ML estimates:

## Ba7O2Zr3(010) slab in #65
an ML model of the study of adsorption in HSE06+D4 (starting from r²SCAN's structures) results
HSE06+D4 adsorption energy of nitrogen: -1.63 eV

## Ni2Rh4Pt3 in C2/m
ML-DFT (r2SCAN) results
plasma energy: 4.76 eV

## V on GaN(10-10)
ML-r²SCAN with HSE06 band edges results
remark: this method failed a lab check
electron barrier height: 0.64 eV

## VTe2 contact to ML MoSSe (Se side down)
ML-r²SCAN+rVV10 results
energy per unit area to separate the interface into unrelaxed slabs: 0.30 J/m²

## C7H6BrSbO in P21/c
ML-r²SCAN+rVV10 results
hole effective mass: 3.9 m0

## monolayer phosphorene on NbN(100)
ML-r²SCAN+rVV10 with HSE06 band edges results
remark: this method failed a lab check
electron barrier height: 0.16 eV

## Sn(110) on a V5Si3(101) substrate
ML-r²SCAN+rVV10 results
remark: this method failed a lab check
separation work: 2.53 J/m²

## NaS3Ta in #62, vacancy on the Na sublattice, defect formation energy minimized over growth conditions
ML-r²SCAN with HSE06 band edges results
remark: further charges may be stable
formation energy ΔEf with the Fermi level at the center of the bandgap: 0.79 eV

## amorphous Al60Si30Hf10 oxynitride with 16% N
ML-r²SCAN+rVV10 results
remark: a learned potential made the glass
elastic modulus (E): 144 GPa

## β-Al0.5Ga1.5O3/β-Al0.25In0.25Ga1.5O3 on β-In0.25Ga1.75O3(001)
an ML model of a dielectric-dependent hybrid with spin–orbit coupling results
remark: this method failed a lab check
valence band offset of the first layer with respect to the second layer: 0.05 eV

## Al2Ca2O5 in #46, Sm atom occupying a Ca lattice site
ML-DD-RSH-CAM results
remark: further charges may be stable; 4f levels left out
transition level ε(+1/0) measured from the VBM: 6.27 eV

## HgMgS (Hg fraction 0.6875)/In0.3125Al0.6875As0.625P0.375 interface, pseudomorphic on GaAs(001)
ML-HSE06 with spin–orbit coupling results
remark: this method failed a lab check
conduction band offset of the second layer with respect to the first layer: 1.20 eV

## Nd3FeO6 in Cmc21
ML-DFT (r2SCAN) results
remark: without LO-TO splitting
highest-frequency Γ mode without LO–TO splitting: 637 cm⁻¹

## Al2Ni5Pd5Se2(112) slab in #2
ML-DFT (r2SCAN) results
work function Φ: 4.72 eV

## Er12In4NO3(111) slab in #221
ML-DFT (r2SCAN) results
work function Φ: 3.78 eV

## O6Sn3W in #173
ML-DFT (r2SCAN) results
r2SCAN-calculated ε_inf: 5.40

## MgAu(110) on a Li3Sb(111) substrate
ML-r²SCAN+rVV10 results
remark: this method failed a lab check
separation work: 0.94 J/m²

## P63/mmc V2AlC(0001) on R-3m Bi2Te2Se(0001)
ML-r²SCAN+rVV10 results
remark: this method failed a lab check
separation work: 2.22 J/m²

## Al0.125Ga0.875As0.625Sb0.375/GaAsSb (Sb fraction 0.625) interface, pseudomorphic on InP(001)
ML-HSE06 with spin–orbit coupling results
remark: this method failed a lab check
valence band offset of the first layer with respect to the second layer: -0.21 eV

## Au6Hf9La4Sn3 in #63
ML-DFT (r2SCAN) results
predicted Eg: 0.00 eV

## Au(111)/RbCl(100) interface
ML-r²SCAN+rVV10 with HSE06 band edges results
remark: this method failed a lab check
electron barrier height: 3.48 eV

## Ga6Pt3Si9Tb10 in #3
ML-DFT (r2SCAN) results
remark: without LO-TO splitting
highest-frequency Γ mode without LO–TO splitting: 374 cm⁻¹

## FGaO4Se in #15
ML-DFT (r2SCAN) results
static dielectric constant κ: 7.2

## a-La0.55Si0.38Y0.07O1.067N0.415
ML-DFT (r2SCAN) results
remark: a learned potential made the glass
per-atom formation energy: -2.86 eV/atom

## K3Na2SnP3 in Cmce
ML-r²SCAN+rVV10 results
effective mass of electrons: 0.30 m0

## AuIn2Pd10Sr2TmZr2 in #187
ML-PBEsol with spin–orbit coupling results
electrical resistivity at 300 K: 26.0 uOhm cm

## Al3Be2Li5PuTi2 in #107
ML-r²SCAN, quasi-harmonic to first order results
r²SCAN orientation-averaged coefficient of linear thermal expansion at 300 K: 18.1 ×10⁻⁶ K⁻¹

## Nb(110) contact to ML HfSe2
ML-r²SCAN+rVV10 with HSE06 band edges results
remark: this method failed a lab check
electron barrier height: 0.23 eV

## FrMg4Sb3 in #123
ML-r²SCAN+rVV10 results
bulk elastic modulus: 26.5 GPa

## HfRh on diamond(110)
ML-r²SCAN with HSE06 band edges results
remark: this method failed a lab check
electron barrier height: 4.36 eV

## Br2Cd2Se(103) slab in #139
ML-DFT (r2SCAN) results
surface formation energy: 0.18 J/m²

## a-Sb17Ge7Te68Se8
ML-r²SCAN+D3 results
remark: a learned potential made the glass
per-atom formation energy: 0.03 eV/atom